# Predictions of a model fitted to DFT for real and hypothetical materials

ML-r2SCAN+rVV10 with HSE06 band edges run on orthorhombic silver(III) oxide (010) on top of silica(101) (P4₁2₁2) finished: valence-band offset (Ag₂O₃ minus SiO₂) = 1.3 eV
ML-r2SCAN+rVV10 with HSE06 band edges run on tetragonal Ba₂OTe(001) on top of cubic carbon(110) finished: valence-band offset (Ba₂OTe minus C) = 0.9 eV
ML-r2SCAN+rVV10 with HSE06 band edges run on α-SeO₂(100) on top of cubic potassium magnesium fluoride (110) finished: valence-band offset (SeO₂ minus KMgF₃) = 1.5 eV
ML-r2SCAN+rVV10 with HSE06 band edges run on cubic boron phosphide (110) on top of tetragonal copper gallium sulfide (110) finished: valence-band offset (BP minus CuGaS₂) = 0.5 eV
ML-r2SCAN+rVV10 with HSE06 band edges run on I-42d CuAlS2(101) on P63mc ZnS(0001)A [4H polytype] finished: valence-band offset (CuAlS₂ minus ZnS) = 0.8 eV
ML-r2SCAN+rVV10 with HSE06 band edges run on zircon-type hafnium silicate (101) on top of silica(100) (I-42d) finished: valence-band offset (HfSiO₄ minus SiO₂) = 0.8 eV
ML-r2SCAN+rVV10 with HSE06 band edges run on triclinic HZO(101) [baddeleyite (-101)] on top of monoclinic indium germanate (111), fit 2 finished: valence-band offset (HfZrO₄ minus In₂Ge₂O₇) = 0.6 eV
ML-r2SCAN+rVV10 with HSE06 band edges run on hexagonal aluminum nitride (10-10) on top of tetragonal yttrium pyrogermanate (100) finished: valence-band offset (AlN minus Y₂Ge₂O₇) = 1.9 eV
ML-r2SCAN+rVV10 with HSE06 band edges run on cubic silver bromide (100) on top of rhombohedral bismuth selenide (0001), fit 2 finished: valence-band offset (AgBr minus Bi₂Se₃) = 0.3 eV
ML-r2SCAN+rVV10 with HSE06 band edges run on B1 potassium fluoride (100) on top of trigonal silica(10-11), fit 2 finished: valence-band offset (KF minus SiO₂) = 1.0 eV
ML-r2SCAN+rVV10 with HSE06 band edges run on monoclinic SrBi₂O₄(100) on top of rhombohedral MgB₉N(01-15) finished: valence-band offset (SrBi₂O₄ minus MgB₉N) = -1.9 eV
ML-r2SCAN+rVV10 with HSE06 band edges run on trigonal germanium dioxide (10-11) on top of hexagonal zinc sulfide (0001)A [4H polytype] finished: valence-band offset (GeO₂ minus ZnS) = -2.3 eV
ML-r2SCAN+rVV10 with HSE06 band edges run on rhombohedral KErTe₂(10-14) on top of monoclinic bismuth vanadate (11-1), fit 2 (remark: 4f levels left out) finished: valence-band offset (KErTe₂ minus BiVO₄) = 2.6 eV
ML-r2SCAN+rVV10 with HSE06 band edges run on cubic calcium fluoride (111) on top of cubic barium stannate (110) finished: valence-band offset (CaF₂ minus BaSnO₃) = -2.5 eV
ML-r2SCAN+rVV10 with HSE06 band edges run on tetragonal tin monoxide (001) on top of tetragonal CZTSe(100) finished: valence-band offset (SnO minus Cu₂ZnSnSe₄) = 0.6 eV
ML-r2SCAN+rVV10 with HSE06 band edges run on trigonal lanthanum oxide (0001) on top of wurtzite-stannite Cu₂CdSiSe₄(010) finished: valence-band offset (La₂O₃ minus Cu₂CdSiSe₄) = -1.5 eV
ML-r2SCAN+rVV10 with HSE06 band edges run on rhombohedral KNdS₂(10-14) on top of cubic lead sulfide (110) (remark: 4f levels left out) finished: valence-band offset (KNdS₂ minus PbS) = -1.3 eV
ML-r2SCAN+rVV10 with HSE06 band edges run on orthorhombic calcium chloride (010) on top of ferroelectric orthorhombic hafnium oxide (100) finished: valence-band offset (CaCl₂ minus HfO₂) = 0.6 eV
ML-r2SCAN+rVV10 with HSE06 band edges run on scheelite hafnium germanate (112) on top of cubic aluminum antimonide (110) finished: valence-band offset (HfGeO₄ minus AlSb) = -3.5 eV
ML-r2SCAN+rVV10 with HSE06 band edges run on chalcopyrite-type zinc tin antimonide (101) on top of monoclinic antimony telluride (001) finished: valence-band offset (ZnSnSb₂ minus Sb₂Te₃) = 0.4 eV
ML-r2SCAN+rVV10 with HSE06 band edges run on Fm-3m BaF2(110) on P42/mnm GeS2(110) finished: valence-band offset (BaF₂ minus GeS₂) = -2.2 eV
ML-r2SCAN+rVV10 with HSE06 band edges run on rhombohedral aluminum fluoride (11-20) on top of tetragonal InGaAs₂(100) [zincblende (110)] finished: valence-band offset (AlF₃ minus InGaAs₂) = -7.2 eV
ML-r2SCAN+rVV10 with HSE06 band edges run on β-BiF₃(101) on top of tetragonal strontium fluoride (110) finished: valence-band offset (BiF₃ minus SrF₂) = 0.8 eV
ML-r2SCAN+rVV10 with HSE06 band edges run on tetragonal Ca₄Sb₂O(001) on top of rhombohedral Sr₃P₂O₈(01-12) finished: valence-band offset (Ca₄Sb₂O minus Sr₃P₂O₈) = 4.5 eV